Surrogate-model predictions for materials that may not exist (not calculations):

compound & symmetry & system & method & remark & result \\
\hline
Ni (001)/LaB$_6$ (111) & - & - & ML-r²SCAN+rVV10 & this method failed a lab check & Young's contact angle 86 ° \\
Cs$_7$LiS$_2$Te$_2$ & P$\bar{1}$, triclinic & - & ML-r²SCAN+rVV10 shifted to the HSE06 gap & - & birefringence (λ = 589 nm) 0.05 \\
Sr2GaSbK & P21/m & - & ML-r²SCAN+rVV10 & - & imaginary part of the interband dielectric function at 1.5 eV 8 \\
Mn$_3$TcZr$_2$ & P6$_3$/mmc, hexagonal & - & ML-r²SCAN & - & bulk resistivity times mean free path along the axis where the product is largest 32 ×10⁻¹⁶ Ω m² \\
PSi$_4$Y$_5$ & I4/mmm, tetragonal & - & ML-r²SCAN+rVV10 & - & imaginary part of the interband dielectric function at 0.75 eV 23 \\
Cd$_{15}$S$_8$SrTe$_{16}$Zn$_8$ & P1, triclinic & - & ML-HSEsol & - & net spin moment 0.00 μB/atom \\
Ti2CoP & P21/m & - & ML-r²SCAN & - & degree of spin polarisation at the Fermi energy 0 % \\
Al$_3$Ba$_2$Bi$_4$Cu & Cm, monoclinic & - & ML-r²SCAN+rVV10 & - & intensity reflection coefficient at 650 nm 49 % \\
Re$_4$RhTi & F$\bar{4}$3m, cubic & - & ML-r²SCAN & - & color coordinate L* 84 \\
AlF$_{13}$Sr$_3$Ti & C2/m, monoclinic & - & ML-r²SCAN shifted to the HSE06 gap & - & ideal solar cell efficiency for a 0.5 μm thick absorber with direct absorption only 0 % \\
O$_4$PV & Pnma, orthorhombic & at 300 K & ML-r²SCAN+U & - & median group speed of heat-conducting phonon modes 3.8 km s⁻¹ \\
CuSe$_2$Tm & Pnma, orthorhombic & - & ML-r²SCAN & - & elastic anisotropy index Aᵁ 0.3 \\